Throughout this document, values are a machine-learned model's estimates of what the named functional would produce, not calculations or measurements. Some random noise has been added.

Going by ML-r2SCAN, the relaxed work of separation (impurity left on the energetically preferred surface) for TiN(001) on rock salt-structured MgO(110) with a sheet density of 2.7e14 H atoms per cm² where the two meet (remark: not checked against measurements) should be about 0.9 J/m^2.
[ML-r2SCAN+rVV10] The work of adhesion (energy per area to part the interface into relaxed surfaces, leaving the impurity where the energy is lower) for RuAl(110)/B-terminated aluminium diboride-structured ZrB2(0001) with S at 3/4 monolayer coverage between film and substrate (remark: this method has passed no lab check, and failed one on pairs that react) is 1.35 J/m^2.
At the ML-r2SCAN+rVV10 level, the work of separation for Rh(001) bonded to bixbyite-structured Sc2O3(110) with 1.2e15 atoms/cm² of Cl in between (remark: this method failed a lab check: a work of adhesion's change between two substrates) is about 0.97 J/m^2.
Next is Ru(0001) on rutile-structured OsO2(110) with F at a dose of 3.3e14 cm^-2 where the two meet (remark: this method has passed no lab check, and failed one on pairs that react), where ML-r2SCAN+rVV10 puts the relaxed interfacial work of separation at about 1.5 J/m^2.
The film-substrate work of separation (including relaxation, with the impurity remaining on the surface where it is more stable) for the Sb(0001)/CuAl2-structured Ta2Si(101) junction incorporating B at an areal density of 13.3 nm^-2 (remark: this method has passed no lab check, and failed one on pairs that react), according to ML-r2SCAN+rVV10, is 0.91 J/m^2.
Method: ML-r2SCAN+rVV10; property: film-substrate work of separation (including relaxation, with the impurity remaining on the surface where it is more stable); structure: TiN(001) on caesium chloride-structured RuSi(110) with a sheet density of 8.4e14 Cl atoms per cm² trapped beneath the film (remark: this method has passed no lab check, and failed one on pairs that react); value: about 1.30 J/m^2.
Q: What is the ML-r2SCAN work of separation (relaxed separated slabs minus the joined interface, per unit area, with the impurity on its preferred side) for the Au(111)/MoN-terminated δ-MoN-structured MoN(11-20) stack with Mg at an areal density of 7.2 nm^-2 between the layers (remark: not checked against measurements)? A: 2.3 J/m^2.
System: an overlayer of Zn(0001) on anti-CdI2-structured Ta2C(01-12) with 2.2e14 atoms/cm² of N at the buried interface (remark: this method has passed no lab check, and failed one on pairs that react); functional: ML-r2SCAN+rVV10; relaxed work of separation (cost per unit area of detaching the film, with the impurity on the more favourable face): 2.44 J/m^2.
In the case of Re(0001)/zircon-structured YVO4(100) with 13.5 C atoms per square nanometre between film and substrate (remark: not checked against measurements), the relaxed work of adhesion from ML-r2SCAN is 0.2 J/m^2.
[ML-r2SCAN+rVV10] The interfacial work of separation (both surfaces relaxed, impurity retained by the one that binds it more strongly) for the Au(001)/rock salt-structured NaCl(001) boundary decorated with Mg at an areal density of 7.7 nm^-2 (remark: this method failed a lab check: a work of adhesion's change between two substrates) is about 0.7 J/m^2.
We report the ML-r2SCAN relaxed interfacial work of separation for Nb(110)/rock salt-structured HfN(110) with 5.8e14 atoms/cm² of Zr between film and substrate (remark: not checked against measurements) as about 2.8 J/m^2.
If ML-r2SCAN is used for CuAu(101) on tugarinovite-structured WO2(100) with 1/4 ML of O between them (remark: not checked against measurements), the resulting relaxed adhesion energy (work per area to split the interface, minimized over which surface keeps the impurity) is 0.70 J/m^2.
The ML-r2SCAN number for the work of separation after relaxation of AgMg(110) bonded to Si-terminated 312 MAX-structured Ti3SiC2(0001) with B at 2/3 monolayer coverage in between (remark: not checked against measurements) is about 1.59 J/m^2.
The ML-r2SCAN+rVV10 functional places the interfacial work of separation (both surfaces relaxed, impurity retained by the one that binds it more strongly) for the Sb(0001)/monazite-structured LaPO4(010) interface after the addition of 9.3 B atoms per square nanometre (remark: this method failed a lab check: a work of adhesion's change between two substrates) at 0.4 J/m^2.
